Estimates, from a fitted model

For each compound: ML-estimated static dielectric constant; ML-estimated mean atomic volume [Å³]; ML-estimated thermal conductivity [W/(cm K)]
Sr0.62Ni2.38O4 = 10, 11.62, 0.0395
ZrSi0.3Ge0.7O4 = 15, 10.62, 0.065
Sr5Ta2Sb2O15 (P-3m1) = 23, 13.50, 0.0162
SnNiEu2Se6 = 19, 24.1, 0.0091
SmBa4B3O10 = 12, 15.39, 0.0145
NbEu2F11 = 7.8, 13.80, 0.0161
Rb2Sn6O13 = 11, 14.29, 0.0423
Be0.23Zn0.77O = 8, 10.67, 0.144